Task: estimate the ML-DFT (r2SCAN) result for amorphous La-Si-Ta-O-N (cation ratio La:Si:Ta = 46:44:10, N/(N+O) = 0.33) (remark: a learned potential made the glass).
Answer: energy of formation -2.66 eV atom⁻¹

Q: What does ML-r2SCAN+D3 give for amorphous Ga–Si–Se (23 at.% Ga, 9 at.% Si and 68 at.% Se) (remark: a learned potential made the glass)?
A: The energy of formation is -0.42 eV atom⁻¹.

Q: What does ML-r2SCAN+D3 give for amorphous As25Ge21S54 (remark: a learned potential made the glass)?
A: The energy of formation is -0.16 eV atom⁻¹.

Task: estimate the ML-DFT (r2SCAN) result for amorphous MgSiTiO$_{x}$ (Mg:Si:Ti = 67:18:15) (remark: a learned potential made the glass).
Answer: energy of formation -2.95 eV atom⁻¹

Q: What does ML-DFT (r2SCAN) give for amorphous Si-Sc-Ta-O-N (cation ratio Si:Sc:Ta = 77:13:10, N/(N+O) = 0.18) (remark: a learned potential made the glass)?
A: The energy of formation is -2.61 eV atom⁻¹.

Task: estimate the ML-DFT (r2SCAN) result for amorphous SiLaAlO$_{x}$ (Si:La:Al = 49:36:15) (remark: a learned potential made the glass).
Answer: energy of formation -3.28 eV atom⁻¹

Task: estimate the ML-DFT (r2SCAN) result for amorphous Al48Mg45Si7 oxide (remark: a learned potential made the glass).
Answer: energy of formation -2.99 eV atom⁻¹

Q: What does ML-DFT (r2SCAN) give for amorphous SiAlScO$_{x}$ (Si:Al:Sc = 64:27:9) (remark: a learned potential made the glass)?
A: The energy of formation is -3.02 eV atom⁻¹.

Task: estimate the ML-DFT (r2SCAN) result for amorphous Si84Be16 oxynitride with 11% N (remark: a learned potential made the glass).
Answer: energy of formation -2.68 eV atom⁻¹

Task: estimate the ML-DFT (r2SCAN) result for amorphous SrSiMgO$_{x}$ (Sr:Si:Mg = 55:28:17) (remark: a learned potential made the glass).
Answer: energy of formation -3.13 eV atom⁻¹

Task: estimate the ML-DFT (r2SCAN) result for amorphous Si97Sc3 oxide (remark: a learned potential made the glass).
Answer: energy of formation -2.93 eV atom⁻¹

Task: estimate the ML-r2SCAN+D3 result for amorphous As–Se–S (4 at.% As, 10 at.% Se and 86 at.% S) (remark: a learned potential made the glass).
Answer: energy of formation 0.02 eV atom⁻¹

Task: estimate the ML-r2SCAN+D3 result for amorphous Ge16Sb15Te36S33 (remark: a learned potential made the glass).
Answer: energy of formation -0.11 eV atom⁻¹

Q: What does ML-r2SCAN+D3 give for amorphous Ga–Si–Te (18 at.% Ga, 21 at.% Si and 61 at.% Te) (remark: a learned potential made the glass)?
A: The energy of formation is -0.11 eV atom⁻¹.

Task: estimate the ML-DFT (r2SCAN) result for amorphous As60Al32Y8 oxide (remark: a learned potential made the glass).
Answer: energy of formation -2.43 eV atom⁻¹

Task: estimate the ML-r2SCAN+D3 result for amorphous Sb–Te–Se (9 at.% Sb, 14 at.% Te and 77 at.% Se) (remark: a learned potential made the glass).
Answer: energy of formation 0.05 eV atom⁻¹

Q: What does ML-DFT (r2SCAN) give for amorphous GaMgAlO$_{x}$ (Ga:Mg:Al = 68:19:13) (remark: a learned potential made the glass)?
A: The energy of formation is -2.46 eV atom⁻¹.

Task: estimate the ML-r2SCAN+D3 result for amorphous Si–Sb–Te (26 at.% Si, 12 at.% Sb and 62 at.% Te) (remark: a learned potential made the glass).
Answer: energy of formation 0.00 eV atom⁻¹

Q: What does ML-DFT (r2SCAN) give for amorphous Sb91Al6Sr3 oxide (remark: a learned potential made the glass)?
A: The energy of formation is -1.87 eV atom⁻¹.

Q: What does ML-r2SCAN+D3 give for amorphous Ge–Si–Sb–Te–S (21 at.% Ge, 8 at.% Si, 30 at.% Sb, 8 at.% Te and 33 at.% S) (remark: a learned potential made the glass)?
A: The energy of formation is -0.15 eV atom⁻¹.

Task: estimate the ML-DFT (r2SCAN) result for amorphous Si-Ta-Al-Ti-O-N (cation ratio Si:Ta:Al:Ti = 44:32:19:5, N/(N+O) = 0.3) (remark: a learned potential made the glass).
Answer: energy of formation -2.32 eV atom⁻¹

Q: What does ML-DFT (r2SCAN) give for amorphous Si-Y-Al-O-N (cation ratio Si:Y:Al = 55:29:16, N/(N+O) = 0.09) (remark: a learned potential made the glass)?
A: The energy of formation is -3.02 eV atom⁻¹.

Q: What does ML-DFT (r2SCAN) give for amorphous SiLaMgO$_{x}$ (Si:La:Mg = 53:31:16) (remark: a learned potential made the glass)?
A: The energy of formation is -3.21 eV atom⁻¹.

Q: What does ML-DFT (r2SCAN) give for amorphous La-Si-Ta-O-N (cation ratio La:Si:Ta = 73:20:7, N/(N+O) = 0.14) (remark: a learned potential made the glass)?
A: The energy of formation is -3.14 eV atom⁻¹.

Task: estimate the ML-DFT (r2SCAN) result for amorphous Si-La-O-N (cation ratio Si:La = 67:33, N/(N+O) = 0.38) (remark: a learned potential made the glass).
Answer: energy of formation -2.45 eV atom⁻¹

Q: What does ML-DFT (r2SCAN) give for amorphous Sb50Mg50 oxide (remark: a learned potential made the glass)?
A: The energy of formation is -2.30 eV atom⁻¹.

Q: What does ML-r2SCAN+D3 give for amorphous Ge–As (56 at.% Ge and 44 at.% As) (remark: a learned potential made the glass)?
A: The energy of formation is -0.07 eV atom⁻¹.

Q: What does ML-DFT (r2SCAN) give for amorphous Mg46Cd29Al14Ta11 oxide (remark: a learned potential made the glass)?
A: The energy of formation is -2.55 eV atom⁻¹.

Task: estimate the ML-DFT (r2SCAN) result for amorphous Sc-Te-O-N (cation ratio Sc:Te = 65:35, N/(N+O) = 0.24) (remark: a learned potential made the glass).
Answer: energy of formation -2.25 eV atom⁻¹

Task: estimate the ML-r2SCAN+D3 result for amorphous Ga–Sb–Se–S (6 at.% Ga, 16 at.% Sb, 13 at.% Se and 65 at.% S) (remark: a learned potential made the glass).
Answer: energy of formation -0.10 eV atom⁻¹

Task: estimate the ML-DFT (r2SCAN) result for amorphous Ta-Si-Y-O-N (cation ratio Ta:Si:Y = 40:31:29, N/(N+O) = 0.23) (remark: a learned potential made the glass).
Answer: energy of formation -2.70 eV atom⁻¹

Q: What does ML-r2SCAN+D3 give for amorphous Ge–Sb–Se (7 at.% Ge, 35 at.% Sb and 58 at.% Se) (remark: a learned potential made the glass)?
A: The energy of formation is -0.18 eV atom⁻¹.